{"compound": "Sc5Ca8", "space_group": "C2/m", "method": "ML-r2SCAN+rVV10", "D(EF) [per eV per atom]": 0.87}